iron (110)/rock salt-structured barium oxide (110) by ML-r2SCAN+rVV10 (remark: this method failed a lab check) → work of separation 1.5 J/m²
molybdenum (110)/aluminium diboride-structured magnesium diboride (10−11) by ML-r2SCAN+rVV10 (remark: this method failed a lab check) → work of separation 3.8 J/m²
copper (111)/Zr-terminated orthorhombic perovskite-structured strontium zirconate (010) by ML-r2SCAN+rVV10 (remark: this method failed a lab check) → work of separation 1.1 J/m²
titanium aluminide (101)/MnP-structured iridium monosilicide (011) by ML-r2SCAN+rVV10 (remark: this method failed a lab check) → work of separation 3.6 J/m²
ruthenium (0001)/orthorhombic perovskite-structured sodium tantalate (010) by ML-r2SCAN+rVV10 (remark: this method failed a lab check) → work of separation 0.7 J/m²
platinum (111)/Ta-terminated tantalum nitride (10−11) (tungsten carbide type) by ML-r2SCAN+rVV10 (remark: this method failed a lab check) → work of separation 5.4 J/m²
rhodium (111)/anti-CdI2-structured tantalum hemicarbide (0001) by ML-r2SCAN+rVV10 (remark: this method failed a lab check) → work of separation 6.3 J/m²
vanadium (110)/ruthenium diboride-structured osmium diboride (210) by ML-r2SCAN+rVV10 (remark: this method failed a lab check) → work of separation 5.0 J/m²